## Al4AuPt2Co (space group R-3m)
ML-DFT-r2SCAN results
plasma frequency: 5.23 eV

## La (space group P63/mmc), dilute limit of Sr doping
ML-DFT-r2SCAN results
heat of solution from its element: 0.42 eV

## La2SiON2Cl2 (space group P21)
ML-DFT-r2SCAN results
remark: without LO-TO splitting
highest zone-center phonon frequency: 1000 cm-1

## Sb5O7(NO3) (space group P21/c), Sb vacancy
ML-r2SCAN with HSE06 band edges results
remark: further charges may be stable
transition level above valence band (0/-1): 1.32 eV